Fr2WOF6 (space group Cm), (111) surface
functional: ML-DFT (r2SCAN)
surface energy γ: 0.1 J m-2

MnFe2AlC (space group P4/mmm), (201) surface
functional: ML-DFT (r2SCAN)
surface energy γ: 2.0 J m-2